Machine-learning estimates for materials that may not exist.

- In5Bi3SbAs (Pm-3m): ML-r2SCAN+rVV10 direction-averaged coefficient of linear thermal expansion (CLTE) at 300 K 19 ppm/°C
- HfMg₃Ta₂CN₈ (P3̄m1): ML-r2SCAN, quasi-harmonic to first order mean linear thermal expansion coefficient at 300 K from r2SCAN 8 ppm/°C
- SrIn₂As₂ (P6₃/mmc): ML-r2SCAN meta-GGA direction-averaged coefficient of linear thermal expansion (CLTE) at 300 K 11 ppm/°C
- V2SbAsO10 (P1): ML-r2SCAN, quasi-harmonic to first order mean linear thermal expansion coefficient at 300 K from r2SCAN 8 ppm/°C
- SrCo₆Sn₁₁ (P6₃/mmc): ML-r2SCAN+U direction-averaged coefficient of linear thermal expansion (CLTE) at 300 K 14 ppm/°C
- V₃Ge (I4̄2m): ML-r2SCAN meta-GGA direction-averaged coefficient of linear thermal expansion (CLTE) at 300 K 8 ppm/°C
- La₅AgZn₂ (I4₁22): ML-r2SCAN, quasi-harmonic to first order mean linear thermal expansion coefficient at 300 K from r2SCAN 14 ppm/°C
- LiGa₆Si (P2₁2₁2₁): ML-r2SCAN meta-GGA direction-averaged coefficient of linear thermal expansion (CLTE) at 300 K 16 ppm/°C
- Sc6BTe5 (C2/m): ML-r2SCAN, quasi-harmonic to first order mean linear thermal expansion coefficient at 300 K from r2SCAN 13 ppm/°C
- FeAmTeO6 (P-31c): ML-r2SCAN meta-GGA direction-averaged coefficient of linear thermal expansion (CLTE) at 300 K 7 ppm/°C
- ordered Mg₀.₂₅Zn₀.₇₅Se (P4̄3m): ML-r2SCAN meta-GGA direction-averaged coefficient of linear thermal expansion (CLTE) at 300 K 7 ppm/°C
- scandium tantalate (I4₁md): ML-r2SCAN, quasi-harmonic to first order mean linear thermal expansion coefficient at 300 K from r2SCAN 4 ppm/°C
- La₄BiTe₃ (Pm3̄m): ML-r2SCAN+rVV10 direction-averaged coefficient of linear thermal expansion (CLTE) at 300 K 11 ppm/°C
- NaZnCrF₆ (P3̄1c): ML-r2SCAN, quasi-harmonic to first order mean linear thermal expansion coefficient at 300 K from r2SCAN 19 ppm/°C
- NaBe3Si4BO13 (I-42m): ML-r2SCAN, quasi-harmonic to first order mean linear thermal expansion coefficient at 300 K from r2SCAN 3 ppm/°C
- germanium ditelluride (Ibam): ML-r2SCAN+rVV10 direction-averaged coefficient of linear thermal expansion (CLTE) at 300 K 17 ppm/°C